Estimated by a model fitted to DFT

Crystal  Space group  System  Method  Result
theta-Al2O3  C2/m  complex of a substitutional Be impurity at the Al site and a substitutional La impurity at the Al site  estimated HSE06  E_b for Be_Al× + La_Al× → (Be_Al–La_Al)× (positive means attraction) 0.82 eV
2H-WS2  -  complex of a substitutional Al impurity at the W site and interstitial H  estimated HSE06  E_b for neutral pair from neutral constituents (positive means attraction) 1.99 eV